Predictions of a model fitted to DFT for materials that may not exist:

ML-r2SCAN with HSE06 band edges predicts that the SiGe(110)/ScPt interface (remark: this method failed a lab check) has an E$_{c}$ − E$_{F}$ at the interface of 0.57 eV.
ML-r2SCAN with HSE06 band edges gives the AlGaN$_{2}$(0001)/Co$_{2}$Si interface (remark: this method failed a lab check) an E$_{c}$ − E$_{F}$ at the interface of 1.80 eV.
ML-r2SCAN with HSE06 band edges predicts that the β-Ga$_{2}$O$_{3}$(001)/Rh$_{2}$P interface (remark: this method failed a lab check) has an E$_{c}$ − E$_{F}$ at the interface of 1.00 eV.
ML-r2SCAN with HSE06 band edges predicts that the 6H-SiC(000$\bar{1}$)/Ti$_{5}$Ge$_{3}$ interface (remark: this method failed a lab check) has an E$_{c}$ − E$_{F}$ at the interface of 1.03 eV.
ML-r2SCAN with HSE06 band edges predicts that the GaP(001)/ScRh interface (remark: this method failed a lab check) has an E$_{c}$ − E$_{F}$ at the interface of 0.90 eV.
ML-r2SCAN with HSE06 band edges gives the Ge(001)/YRh$_{5}$ interface (remark: this method failed a lab check) an E$_{c}$ − E$_{F}$ at the interface of 0.56 eV.
ML-r2SCAN with HSE06 band edges gives the c-BN(001)/PtAl$_{2}$ interface (remark: this method failed a lab check) an E$_{c}$ − E$_{F}$ at the interface of 2.94 eV.
ML-r2SCAN with HSE06 band edges predicts that the diamond(001)/OsO$_{2}$ interface (remark: this method failed a lab check) has an E$_{c}$ − E$_{F}$ at the interface of 4.00 eV.
ML-r2SCAN with HSE06 band edges gives the ZnO(000$\bar{1}$)/Ti$_{2}$AlC interface (remark: this method failed a lab check) an E$_{c}$ − E$_{F}$ at the interface of -0.15 eV.
ML-r2SCAN with HSE06 band edges gives the Si(001)/VIr interface, with segregated Mg (remark: this method failed a lab check) an E$_{c}$ − E$_{F}$ at the interface of 0.54 eV.
ML-r2SCAN with HSE06 band edges gives the CdS(000$\bar{1}$)/YSi interface (remark: this method failed a lab check) an E$_{c}$ − E$_{F}$ at the interface of 0.12 eV.
ML-r2SCAN with HSE06 band edges predicts that the H-terminated diamond(111)/CuSe$_{2}$ interface (remark: this method failed a lab check) has an E$_{c}$ − E$_{F}$ at the interface of 4.83 eV.